# A fitted model's guesses for materials that may not exist (not calculations)

HfGeVO6 (P42nm), neutral Ge vacancy, Ge-rich / ML-r2SCAN meta-GGA / defect formation enthalpy ΔHf 6.09 eV
Pt2Te3 (R-3m), neutral Te vacancy, Te-rich / ML-r2SCAN+rVV10 / defect formation enthalpy ΔHf 1.98 eV
Sr2PaP3 (C2/c), neutral Pa vacancy, Pa-rich / ML-r2SCAN+rVV10 / defect formation enthalpy ΔHf 6.50 eV
Cd3BaTe4 (R3m), neutral Te vacancy, Te-rich / ML-r2SCAN+rVV10 / defect formation enthalpy ΔHf 2.31 eV
La5Zn2In2N5 (P3m1), neutral vacancy on the N sublattice (V(N)), N-rich conditions / ML-r2SCAN meta-GGA / defect formation enthalpy ΔHf 2.28 eV
SiPF (P3m1), neutral vacancy on the P sublattice (V(P)), P-rich conditions / ML-r2SCAN meta-GGA / defect formation enthalpy ΔHf 3.37 eV
CaLaN4 (I41/amd), neutral vacancy on the N sublattice (V(N)), N-rich conditions / ML-r2SCAN meta-GGA / defect formation enthalpy ΔHf 0.44 eV
CaAlN (P4/nmm), neutral Ca vacancy, Ca-rich / ML-r2SCAN meta-GGA / defect formation enthalpy ΔHf 3.27 eV
Ba2Cu2HfSe5 (C2/m), neutral Se vacancy, Se-rich / ML-r2SCANh / defect formation enthalpy ΔHf 3.07 eV
CsRbBi2Te2Se2 (Pmc21), neutral vacancy on the Cs sublattice (V(Cs)), Cs-rich conditions / ML-r2SCAN+rVV10 / defect formation enthalpy ΔHf 3.49 eV
Y4Pt3Mn (R-3m), neutral vacancy on the Mn sublattice (V(Mn)), Mn-rich conditions / ML-r2SCAN meta-GGA / defect formation enthalpy ΔHf 0.14 eV
CaMg2Rh3O8 (R3m), neutral O vacancy, O-rich / ML-r2SCAN meta-GGA / defect formation enthalpy ΔHf 3.03 eV
Y4In3Ge3N11 (Cmm2), neutral vacancy on the N sublattice (V(N)), N-rich conditions / ML-r2SCAN meta-GGA / defect formation enthalpy ΔHf 1.36 eV
Ga4GeSb2Se (I-42m), neutral vacancy on the Se sublattice (V(Se)), Se-rich conditions / ML-r2SCAN+rVV10 / defect formation enthalpy ΔHf 3.54 eV
Al15Ge16WO48 (P312), neutral Ge vacancy, Ge-rich / ML-r2SCAN+U / defect formation enthalpy ΔHf 1.22 eV
Na2AgP (Cmcm), neutral vacancy on the Ag sublattice (V(Ag)), Ag-rich conditions / ML-r2SCAN+rVV10 / defect formation enthalpy ΔHf 1.45 eV